Values estimated by a neural network for real and hypothetical materials.

When C2/m Ni<sub>3</sub>Sn<sub>4</sub>(001)/Fd-3m La<sub>2</sub>Hf<sub>2</sub>O<sub>7</sub>(110) is calculated with ML-r²SCAN+rVV10 with HSE06 band edges (remark: this method failed a lab check), the electron barrier is 2.27 eV.
We ran ML-r²SCAN+rVV10 with HSE06 band edges on Im-3m Na(110)/P2<sub>1</sub> Te<sub>2</sub>O<sub>5</sub>(001) (remark: this method failed a lab check) and found that its electron barrier is 0.36 eV.